Rough figures, taken from calculations and perturbed at random.

When the Ga0.6875In0.3125Sb/InSb0.375As0.625 interface, pseudomorphic on GaSb(001) (remark: a layer has next to no gap) is treated with approximate HSE06 + SOC, the ΔE_c (InAs0.625Sb0.375 relative to In0.3125Ga0.6875Sb) is about -0.67 eV.
According to approximate HSE06 + SOC, the ΔE_c (In0.25Al0.4375Ga0.3125N relative to In0.125Ga0.875N) for the Ga0.875In0.125N/In0.25Al0.4375Ga0.3125N interface, pseudomorphic on In0.125Ga0.875N(0001) equals 0.12 eV.
According to approximate HSE06 + SOC, the ΔE_c (Zn0.25Mg0.75S relative to Zn0.4375Cd0.5625S) for the Cd0.5625Zn0.4375S/Mg0.75Zn0.25S interface, pseudomorphic on GaAs(110) equals about 0.7 eV.
Checked the approximate HSE06 + SOC ΔE_c (Al0.6875Ga0.3125As relative to In0.375Al0.125Ga0.5P) for In0.375Al0.125Ga0.5P/Al0.6875Ga0.3125As on GaAs(001) and got 0.1 eV.
In this work, the ΔE_c (CdS relative to MgS0.3125Se0.6875) for the MgSe0.6875S0.3125/CdS interface, pseudomorphic on InP(001) at the approximate HSE06 + SOC level is -1.19 eV.
With exchange and correlation described by approximate HSE06 + SOC, the ΔE_c (Zn0.5Mg0.5Te relative to In0.25Al0.75Sb) for the Al0.75In0.25Sb/Mg0.5Zn0.5Te interface, pseudomorphic on Zn0.5Mg0.5Te(110) (remark: this method failed a lab check: barrier for electrons) is -0.13 eV.
Within the approximate dielectric-dependent hybrid + SOC approximation, the ΔE_c (Sr0.5Pb0.5ZrO3 relative to Ba0.5Pb0.5Hf0.25Sn0.75O3) for Ba0.5Pb0.5Hf0.25Sn0.75O3/Sr0.5Pb0.5ZrO3 on Ba0.5Pb0.5Hf0.25Sn0.75O3(001) (remark: this method failed a lab check: barrier for electrons) takes the value about 0.8 eV.
Property: ΔE_c (GaAs0.75P0.25 relative to GaAs0.9375P0.0625); system: GaAs0.9375P0.0625/GaAs0.75P0.25 on GaAs(001); approximate HSE06 + SOC value: 0.1 eV.
As for the In0.5Ga0.5As0.875Sb0.125/Al0.875In0.125Sb interface, pseudomorphic on GaP0.0625Sb0.9375(001), the ΔE_c (In0.125Al0.875Sb relative to In0.5Ga0.5As0.875Sb0.125) with approximate HSE06 + SOC comes out at 1.1 eV.
